Machine-learning estimates for known or invented materials.

Zr0.98La0.02O1.844N0.097 glass by ML-r2SCAN+rVV10 (remark: a learned potential made the glass) → E_form -3.55 eV per atom
Ge5S85Te10 glass by ML-r2SCAN+rVV10 (remark: a learned potential made the glass) → E_form 0.07 eV per atom
29Nb2O5-49SnO2-21.9HfO2 glass (mol%) by ML-r2SCAN+rVV10 (remark: a learned potential made the glass) → E_form -2.61 eV per atom
Ga80H20 glass (density 2.068 g/cm³) by ML-r2SCAN+rVV10 (remark: a learned potential made the glass) → E_form 0.09 eV per atom
non-crystalline Co70Nb12Sc18 by ML-DFT (r2SCAN) (remark: a learned potential made the glass) → E_form 0.00 eV per atom
B71Mo22Ni7 glass (density 1.881 g/cm³) by ML-r2SCAN+rVV10 (remark: a learned potential made the glass) → E_form 0.09 eV per atom
S40Ge28Se32 glass by ML-r2SCAN+rVV10 (remark: a learned potential made the glass) → E_form -0.22 eV per atom
non-crystalline Ti23Ni49B11P17 by ML-DFT (r2SCAN) (remark: a learned potential made the glass) → E_form -0.55 eV per atom
amorphous As26Sb8Te32Se34 by ML-r2SCAN+rVV10 (remark: a learned potential made the glass) → E_form 0.02 eV per atom
amorphous Si51Y49 oxynitride with 33% N by ML-r2SCAN+rVV10 (remark: a learned potential made the glass) → E_form -2.77 eV per atom
41.4Nb2O5-43.8TiO2-14.8La2O3 glass (mol%) by ML-r2SCAN+rVV10 (remark: a learned potential made the glass) → E_form -3.17 eV per atom
amorphous As29S41Se30 by ML-r2SCAN+rVV10 (remark: a learned potential made the glass) → E_form 0.00 eV per atom
amorphous Ta94Ti6 oxide by ML-r2SCAN+rVV10 (remark: a learned potential made the glass) → E_form -3.04 eV per atom
C62H38 glass (density 2.624 g/cm³) by ML-r2SCAN+rVV10 (remark: a learned potential made the glass) → E_form 0.31 eV per atom
C62Ta22N16 glass (density 2.652 g/cm³) by ML-r2SCAN+rVV10 (remark: a learned potential made the glass) → E_form 0.01 eV per atom
non-crystalline Ni67Y29Ti4 by ML-DFT (r2SCAN) (remark: a learned potential made the glass) → E_form -0.25 eV per atom
amorphous Al46Y37B17 oxynitride with 50% N by ML-r2SCAN+rVV10 (remark: a learned potential made the glass) → E_form -2.38 eV per atom
61.1SnO2-20.1La2O3-18.8In2O3 glass (mol%) by ML-r2SCAN+rVV10 (remark: a learned potential made the glass) → E_form -2.32 eV per atom
Al60Sn15Te14S11 glass by ML-r2SCAN+rVV10 (remark: a learned potential made the glass) → E_form -0.19 eV per atom
55WO3-23ZrO2-22MgO glass (mol%) by ML-r2SCAN+rVV10 (remark: a learned potential made the glass) → E_form -2.66 eV per atom
amorphous As46Hf6Te34Se14 by ML-r2SCAN+rVV10 (remark: a learned potential made the glass) → E_form -0.03 eV per atom
amorphous Sn75Na15In10 oxide by ML-r2SCAN+rVV10 (remark: a learned potential made the glass) → E_form -1.77 eV per atom
56.8HfO2-33.9SiO2-9.3Al2O3 glass (mol%) by ML-r2SCAN+rVV10 (remark: a learned potential made the glass) → E_form -3.38 eV per atom
non-crystalline Zr79Ta7Si9Ni5 by ML-DFT (r2SCAN) (remark: a learned potential made the glass) → E_form -0.10 eV per atom